{"compound": "amorphous N97P3 oxynitride with 70% N", "method": "ML-r2SCAN meta-GGA", "remark": "a learned potential made the glass", "total dielectric constant (electronic + ionic)": 6.33}
{"compound": "melt-quenched amorphous Si0.72Al0.23Zr0.05OxNy (N/(N+O) = 0.65)", "method": "ML-r2SCAN meta-GGA", "remark": "a learned potential made the glass", "total dielectric constant (electronic + ionic)": 8.6}
{"compound": "amorphous La85Si15 oxide", "method": "ML-r2SCAN meta-GGA", "remark": "a learned potential made the glass", "total dielectric constant (electronic + ionic)": 23.5}
{"compound": "melt-quenched amorphous Al0.81Sr0.19O1.405", "method": "ML-r2SCAN meta-GGA", "remark": "a learned potential made the glass", "total dielectric constant (electronic + ionic)": 9.1}
{"compound": "melt-quenched amorphous Ba0.47Si0.47Ti0.06O1.53", "method": "ML-r2SCAN meta-GGA", "remark": "a learned potential made the glass", "total dielectric constant (electronic + ionic)": 10.7}
{"compound": "amorphous Hf40Al39Ba21 oxide", "method": "ML-r2SCAN meta-GGA", "remark": "a learned potential made the glass", "total dielectric constant (electronic + ionic)": 13.2}
{"compound": "melt-quenched amorphous Ga45S13Sb42", "method": "ML-r2SCAN meta-GGA", "remark": "a learned potential made the glass", "total dielectric constant (electronic + ionic)": 24.5}
{"compound": "amorphous Ti48Ta39Pb13 oxide", "method": "ML-r2SCAN meta-GGA", "remark": "a learned potential made the glass", "total dielectric constant (electronic + ionic)": 25.0}
{"compound": "amorphous Co42Si31Ni27 oxide", "method": "ML-r2SCAN meta-GGA", "remark": "a learned potential made the glass", "total dielectric constant (electronic + ionic)": 9.0}
{"compound": "melt-quenched amorphous Ge0.51Sc0.49O1.755", "method": "ML-r2SCAN meta-GGA", "remark": "a learned potential made the glass", "total dielectric constant (electronic + ionic)": 12.7}
{"compound": "melt-quenched amorphous Ti0.67La0.27Ta0.06O1.895", "method": "ML-r2SCAN meta-GGA", "remark": "a learned potential made the glass", "total dielectric constant (electronic + ionic)": 27.8}
{"compound": "melt-quenched amorphous Si0.51Zr0.34Al0.15O1.925", "method": "ML-r2SCAN meta-GGA", "remark": "a learned potential made the glass", "total dielectric constant (electronic + ionic)": 8.6}